Formula	Functional	Remark	E [GPa]
amorphous 47.1Ga₂O₃–52.9SiO₂ (mol%)	ML-r2SCAN+rVV10	a learned potential made the glass	82